Neither calculated nor measured, every value below is a machine-learned model's estimate of what the named method would find. Some random noise has been added.

For a vacancy of B next to Se on N's site in BN (F-43m), the estimated HSE06 binding energy (positive if they attract) (between neutral defects) is 8.7 eV.
The estimated r2SCAN number for the relaxed film-substrate work of separation of Fe(110) in contact with MnP-structured NiGe(210) across an interface containing F at an areal density of 12.0 nm^-2 (remark: not checked against measurements) is 0.63 J/m^2.
The dopant segregation energy (best interface site relative to the semiconductor interior, negative if the interface is preferred) that estimated r2SCAN assigns to substitutional In placed at the LaZn4 (relaxed from COD 2018489)-on-Si(100) interface (remark: an idealized interface) is -1.81 eV.
Result for the Y_Si–Ru_Zr center in zircon-type ZrSiO4, estimated HSE06 level, association energy (neutral defects, > 0 is attractive): about 1.2 eV.
Note on C49-structured HfSi2(111) coated with Al(001), with S at an areal density of 9.2 nm^-2 at the boundary (remark: not checked against measurements): interfacial work of separation with estimated r2SCAN is 1.0 J/m^2.
Estimated HSE06 predicts the Eb (isolated defects minus complex) for neutral pair from neutral constituents for the La-Si pair (La_Ga–Si_O) in beta-Ga2O3 (C2/m) to be -0.5 eV.
In the estimated HSE06 description of the complex formed when the Ni interstitial joins a vacant site bordered by three Al in substitutional positions in diamond cubic Si (Fd-3m) (remark: all defects neutral), the binding energy of the added interstitial is about 1.80 eV.
Applied to a single NBe2V defect in diamond-cubic germanium (remark: all defects neutral), estimated HSE06 gives the total cluster binding energy as about 2.9 eV.
As for an interstitial Al atom sitting between the amorphous ZrO1.71N0.19 film and the SiGe3(001) surface (remark: an idealized interface; a learned potential made the glass), the dopant segregation energy (best interface site relative to the semiconductor interior, negative if the interface is preferred) with estimated r2SCAN comes out at about -4.9 eV.
Estimated r2SCAN+rVV10 | FeB-structured TiB(101) coated with NiAl(110), with an amount of C equivalent to 0.83 ML at the boundary (remark: this method has passed no lab check, and failed one on pairs that react) | relaxed work of separation (impurity left on the energetically preferred surface) | 2.6 J/m^2
If you need the relaxed work of adhesion for an overlayer of In(101) on ζ-Fe2N-structured Mo2C(111) with 7.1 P atoms per square nanometre at the buried interface (remark: this method has passed no lab check, and failed one on pairs that react), estimated r2SCAN+rVV10 gives 1.3 J/m^2.
Note that the estimated HSE06 binding energy Eb (neutral defects, positive = bound) for W on Hf's site next to interstitial Cu in HfZrO4 (Pc, an ordered alloy) is about 3.4 eV.
What does estimated HSE06 give for the binding energy E_b (positive = bound) for neutral pair from neutral constituents of a defect pair of Au at an interstitial site and a vacant O site in quartz-type GeO2? 4.20 eV.
